ML-DFT-r2SCAN predicts that Sr5Cd6Rh2O15 (R-3) has a magnetic moment of 0.104 μB/atom.